Estimates from a network trained on simulations

At the ML-r2SCAN+rVV10 shifted to the HSE06 gap level, Ca3YLaSe6 (R-3c) shows an ordinary-ray index of refraction at a wavelength of 589 nm of 2.60.